ML estimates for possibly hypothetical materials

ML-r2SCAN predicts that a (001)-oriented surface of IrAu [Pmma] has a H2O adsorption energy (r2SCAN) of -0.24 eV.
an ML model of the study of adsorption in HSE06+D4 (starting from r2SCAN's structures) predicts that a (0001)-oriented surface of Rh2Cu [P-3m1] has a HSE06-D4 Ead of C of 1.97 eV.
an ML model of the study of adsorption in HSE06 (starting from r2SCAN+rVV10's structures) predicts that the (111) surface of NaCu3TiSe4 [P-43m] has a ΔE_O* (HSE06) of 1.31 eV.
an ML model of the study of adsorption in HSE06+D4 (starting from r2SCAN's structures) predicts that the (10-5) surface of Nb6Mo3PtIn2 [Pm] has a ΔE_ads(H2O) at the HSE06-D4 level of -1.06 eV.
ML-RPBE predicts that a (11-1)-oriented surface of CaI2·8H2O [P-1] has an oxygen adsorption energy calculated with the RPBE functional of 2.22 eV.
ML-RPBE gives a (131)-oriented surface of Ti11Si5 [Amm2] a hydrogen adsorption energy calculated with the RPBE functional of -1.24 eV.
ML-RPBE gives a (115)-oriented surface of Pt15AgSn4 [P4/mmm] a CO adsorption energy (RPBE) of -1.65 eV.
ML-RPBE gives a (210)-oriented surface of Si7Sn24SbTe32 [Pmn2_1] a nitrogen adsorption energy calculated with the RPBE functional of 0.28 eV.